Estimates, from a fitted model

# ML-estimated E_g [electron-volts]
Y2Pt2O7 (C2/m), 1.9
DyMn0.8Ni0.2O3, 1.4
antimony sulfochloride, 2.3
Ga2Se2S, 2.5
Na2Cu2S3, 1.1
Sr4P2(S2O7)3, 6.0
InSe0.99S0.01, 1.3
PbSe0.98S0.02, 0.23
Co3PSe4Br, 1.4
La3MoCl3O6, 3.4
cobalt tribromide, 1.8
Ta2Rb3GeS11, 2.2
Cu3GeCl2O4, 2.5
CsLuZn0.97Cd0.03S3, 3.3
Nd3Ga0.9Al0.1O6, 5.0
Ti2Y2Se2O5, 1.2